formula	symmetry	system	theory	remark	result
film of LaTe(100) (Fm-3m) on SrSe(100) (Fm-3m)	-	-	ML-r2SCAN+rVV10	this method failed a lab check	interfacial work of separation 0.6 J m-2
ordered SiI0.25Br1.75Cl2	C2/m, No. 12	-	ML-r2SCAN+rVV10	-	m_h* 9 m₀
Hg0.3125Zn0.625Cd0.0625S0.625Se0.375/Hg0.3125Zn0.6875S0.9375Se0.0625 heterojunction (substrate: ZnSe(001))	-	-	ML-HSE06 with spin–orbit coupling	this method failed a lab check	conduction band discontinuity ΔE_c (positive if higher in Hg0.3125Zn0.6875S0.9375Se0.0625) 0.1 eV
Al0.9375Ga0.0625As0.0625Sb0.9375/AlAs on GaSb(001)	-	-	ML-HSE06 with spin–orbit coupling	this method failed a lab check	conduction band discontinuity ΔE_c (positive if higher in AlAs) -0.6 eV
Cr3Se2S2	P-4m2, No. 115	(112) slab	ML-RPBE	-	RPBE-calculated hydrogen adsorption energy ΔE_H* 0.1 eV
MnSiP5	P1	P vacancy	ML-r2SCAN with HSE06 band edges	further charges may be stable	charge-state transition level (0/1−) referenced to the VBM 0.8 eV
AgLiCdGeTe4	I-4	Li vacancy	ML-HSE	further charges may be stable	charge-state transition level (0/1−) referenced to the VBM 0.1 eV
Mg3MoPt12	Pmmm, No. 47	-	ML-r²SCAN	-	Drude plasma frequency 3.6 eV
KRh3O6	P63/m	-	ML-r²SCAN	without LO-TO splitting	highest-frequency Γ mode without LO–TO splitting 633 cm⁻¹
Sr0.5Pb0.5ZrO3/PbSnO3 on LaScO3(001)	-	-	an ML model of a dielectric-dependent hybrid with spin–orbit coupling	this method failed a lab check	conduction band discontinuity ΔE_c (positive if higher in PbSnO3) -1.5 eV
Zn(0001) on TiSi2(010) (C49 structure)	-	-	ML-r2SCAN+rVV10	this method failed a lab check	interfacial work of separation 1.8 J m-2
TiVO4	P2/m, No. 10	-	ML-r2SCAN+U	-	m_h* 4 m₀
Sr2Pd2Si	Fdd2, No. 43	-	ML-r²SCAN	-	formation enthalpy -0.7 eV/atom
Ibam SiS2(100) on P63/mmc InGaO3(0001)	-	-	ML-r2SCAN+rVV10 with HSE06 band edges	-	valence band discontinuity ΔE_v (positive if higher in SiS2) 1.0 eV
AgY2(CO3)3F	P-6m2, No. 187	-	ML-r²SCAN	-	shear modulus μ 34 GPa
Al0.75Ga0.25P/GaP on InP(001)	-	-	ML-HSE06 with spin–orbit coupling	this method failed a lab check	conduction band discontinuity ΔE_c (positive if higher in GaP) 0.0 eV